Estimates for ideal, clean interfaces

Within estimated r2SCAN+rVV10, lead(100) on a Ti2GaC(0001) substrate is found to have a work of separation of 2.6 J/m².

Within estimated r2SCAN+rVV10, zirconium digermanide (010) on a Cu2ZnGeTe4(001) substrate (remark: this method failed a lab check: work of separation) is found to have a work of separation of 1.8 J/m².

Within estimated r2SCAN+rVV10, the interface between cerium(001) and barium oxide (001) (rock salt type) (remark: this method failed a lab check: a work of adhesion's change between two substrates) is found to have a work of separation of 1.2 J/m².

YCu5(0001) on an indium phosphide (100) substrate was studied in estimated r2SCAN+rVV10 (remark: this method failed a lab check: work of separation), where its work of separation equals 2.6 J/m².

Within estimated r2SCAN+rVV10, Fm-3m ScSb(100) on P-3m1 HfTe2(0001) is found to have a work of separation of 0.3 J/m².

Within estimated r2SCAN+rVV10, molybdenum(110) on a rhodium silicide (110) substrate is found to have a work of separation of 4.1 J/m².

Within estimated r2SCAN+rVV10, holmium arsenide (100) on an indium antimonide (100) substrate (remark: this method failed a lab check: work of separation) is found to have a work of separation of 0.7 J/m².

Within estimated r2SCAN+rVV10, the interface between chromium(110) and Mg-terminated potassium magnesium fluoride (001) (cubic perovskite type) (remark: this method failed a lab check: a work of adhesion's change between two substrates) is found to have a work of separation of 0.6 J/m².

Within estimated r2SCAN+rVV10, Fd-3m LaRh2(111) on Fm-3m BaO(100) (remark: this method failed a lab check: work of separation) is found to have a work of separation of 1 J/m².

P63/mmc Ti3SiC2(0001) on Pnma Bi2S3(100) was studied in estimated r2SCAN+rVV10 (remark: this method failed a lab check: work of separation), where its work of separation equals 3.1 J/m².

Within estimated r2SCAN+rVV10, rubidium hexachlorotellurate (100) on a Sr3BiN(100) substrate is found to have a work of separation of 0.5 J/m².

Nb3Se4(10-10) on a SrGd2O4(001) substrate was studied in estimated r2SCAN+rVV10 (remark: this method failed a lab check: work of separation), where its work of separation equals 1.6 J/m².

PdGa(110) on a magnesium pyrovanadate (010) substrate was studied in estimated r2SCAN+rVV10 (remark: this method failed a lab check: work of separation), where its work of separation equals 0.6 J/m².

Within estimated r2SCAN+rVV10, hafnium digermanide (021) on a niobium-germanium(100) substrate is found to have a work of separation of 3.2 J/m².

Within estimated r2SCAN+rVV10, trinickel phosphide (100) on an aluminum antimonide (100) substrate (remark: this method failed a lab check: work of separation) is found to have a work of separation of 2.3 J/m².

CoGa3(100) on a titanium aluminide (110) substrate was studied in estimated r2SCAN+rVV10, where its work of separation equals 3.2 J/m².

C2/m NbSb2(10-1) on P21/c MoO2(10-1) was studied in estimated r2SCAN+rVV10, where its work of separation equals 1.1 J/m².

Pd3B(001) on a Na2HgO2(110) substrate was studied in estimated r2SCAN+rVV10 (remark: this method failed a lab check: work of separation), where its work of separation equals 1.3 J/m².

Within estimated r2SCAN+rVV10, HoHg(100) on a cobalt chromite (100) substrate (remark: this method failed a lab check: work of separation) is found to have a work of separation of 4.2 J/m².

Within estimated r2SCAN+rVV10, tantalum disilicide (10-10) on a silver molybdate (110) substrate (remark: this method failed a lab check: work of separation) is found to have a work of separation of 2.7 J/m².

Within estimated r2SCAN+rVV10, the interface between lithium(110) and hafnium germanate (112) (scheelite type) (remark: this method failed a lab check: a work of adhesion's change between two substrates) is found to have a work of separation of 2.7 J/m².

Within estimated r2SCAN+rVV10, aluminum arsenide (110) on a magnesium silicon arsenide (101) substrate is found to have a work of separation of 1 J/m².

Within estimated r2SCAN+rVV10, indium(101) on an YNiSb(110) substrate (remark: this method failed a lab check: work of separation) is found to have a work of separation of 1.5 J/m².

hexagonal silicon nitride (10-10) on a potassium magnesium hydride (110) substrate was studied in estimated r2SCAN+rVV10, where its work of separation equals 1.2 J/m².